{"compound": "SrSnV2O8", "space_group": "P63/m", "system": "T/K = 300", "method": "ML-r2SCAN", "isotopically pure lattice thermal conductivity [W/(m K)]": 1.77}
{"compound": "Sr2CdP2", "space_group": "Cmc21", "system": "(130) surface plane", "method": "ML-r2SCAN", "ionization energy [eV]": 3.31}
{"compound": "amorphous Ti77Si23 oxynitride with 26% N", "method": "an ML model of a learned potential", "density [g/cm³]": 4.01}
{"compound": "ordered Ga0.5Al0.5P", "space_group": "P-4m2", "system": "Al_i diffusion, ion charge: 3, path: the easiest", "method": "ML-HSE06 on a learned potential's paths", "migration barrier [eV]": 1.29}
{"compound": "Cs4K2Ga3F15", "space_group": "P212121", "system": "temperature: 300", "method": "ML-r2SCAN", "mean lattice thermal conductivity with one isotope of each element at 300 K by the Boltzmann equation in r2SCAN [W/(m K)]": 0.54}
{"compound": "LuB2C", "space_group": "I222", "method": "ML-HSE06", "predicted band gap [eV]": 0.00}
{"compound": "Hf", "space_group": "P63/mmc", "system": "single tin impurity atom", "method": "ML-r2SCAN", "heat of solution from its element [eV]": -0.83}
{"compound": "BaTa2N4", "space_group": "P21", "method": "ML-HSE06", "static permittivity": 12.7}
{"compound": "GeO2", "space_group": "I-42d", "system": "O on the Ge site", "method": "ML-DD-RSH-CAM", "remark": "further charges may be stable", "transition level above valence band (0/-1) [eV]": 5.31}
{"compound": "SiGe (110) with a Mg2La overlayer", "method": "ML-r2SCAN with HSE06 band edges", "remark": "this method failed a lab check", "electron barrier [eV]": 0.63}
{"compound": "CaAl2O(BO3)2", "space_group": "R32", "method": "ML-HSE06+D3", "predicted band gap [eV]": 6.67}
{"compound": "tetragonal NbAs (001) deposited on orthorhombic AlO2H (100)", "method": "ML-r2SCAN+rVV10 with HSE06 band edges", "remark": "this method failed a lab check", "electron barrier [eV]": 2.63}